Estimated by a model fitted to DFT

We ran surrogate r²SCAN+rVV10 on P-3m1 Ti2O(10-10) on Fm-3m SnTe(110) (remark: this method failed a lab check: work of separation) and found that its W_sep is 2.5 J m-2.
We ran surrogate r²SCAN+rVV10 on P4/mmm MnGa(001) on Fm-3m NiSi2(111) and found that its W_sep is 3.16 J m-2.